Estimated by a model fitted to DFT

surrogate HSE06 gives C on Si's site next to interstitial Cr in α-quartz SiO2 in P3221 (remark: shallow levels aren't counted) a thermodynamic charge transition level (-1/-2) from the valence band of 7.29 eV.

ML-predicted HSE06 gives the Sn_Si-Be_i pair in Si-I (remark: shallow levels aren't counted) a transition level above valence band (+2/0) of 0.47 eV.

ML-estimated HSE06 predicts that interstitial O paired with the Na_Si substitutional defect at nearest-neighbour distance in 4H-SiC in P63mc (remark: shallow levels aren't counted) has a transition level above valence band (-1/-2) of 1.85 eV.

surrogate HSE06 gives Ga replacing an O atom next to a Cr atom at an interstitial site in anatase (TiO2) (remark: shallow levels aren't counted) a ε(+2/+1) referenced to the valence band edge of 2.65 eV.

ML-HSE06 gives Cl occupying one N site adjacent to a single Be atom replacing Al in wurtzite AlN (remark: shallow levels aren't counted) a transition level above valence band (+1/-1) of 5.32 eV.

ML-estimated HSE06 predicts that the V_Mg defect directly beside one Fe atom in place of a host Mg atom in rock-salt MgO (remark: shallow levels aren't counted) has a thermodynamic charge transition level (-1/-2) from the valence band of 4.34 eV.

ML-HSE06 gives Ag occupying one Ga site with the Hf_Ga substitutional defect as its nearest neighbour in wurtzite GaN in P63mc (remark: shallow levels aren't counted) a +1/0 level relative to the VBM of 0.46 eV.

ML-estimated HSE06 predicts that the Cr_i defect as a nearest neighbour of an empty O lattice site in zircon, ZrSiO4 (remark: shallow levels aren't counted) has a transition level above valence band (+1/0) of 4.37 eV.

ML-predicted HSE06 predicts that the C_O-C_O complex in A-La2O3 (remark: shallow levels aren't counted) has a thermodynamic -2/-4 level above the valence band of 4.7 eV.

ML-estimated HSE06 gives C on Si's site next to Sb on Si's site in β-Si3N4 (remark: shallow levels aren't counted) a transition level above valence band (+1/-1) of 3.21 eV.

ML-HSE06 gives substitutional Al on the Hf sublattice next to a N atom at an interstitial site in monoclinic HfO2 in P21/c (remark: shallow levels aren't counted) a transition level above valence band (0/-2) of 3.07 eV.

ML-HSE06 predicts that one Si atom in place of a host Zr atom in the first coordination shell of a single In atom replacing Zr in monoclinic ZrO2 (remark: shallow levels aren't counted) has a 0/-1 level relative to the VBM of 0.98 eV.

ML-estimated HSE06 predicts that an extra Cr atom between lattice sites adjacent to an interstitial F atom in GaSb-I (remark: shallow levels aren't counted) has a transition level above valence band (+1/0) of 0.23 eV.

estimated HSE06 gives one I atom in place of a host P atom and substitutional As on the In site side by side in cubic InP in F-43m (remark: shallow levels aren't counted) a (+2/0) level measured from the valence band maximum of 1.19 eV.

ML-HSE06 gives the Ca-on-Al substitution in the first coordination shell of Se substituting for O in rhombohedral perovskite LaAlO3 (remark: shallow levels aren't counted) a +1/-1 ionization level above the VBM of 1.68 eV.

estimated HSE06 gives a complex of Cl in place of one As atom and Si replacing an As atom in zinc-blende GaAs in F-43m (remark: shallow levels aren't counted) a +1/-1 level, VBM-referenced of 1.21 eV.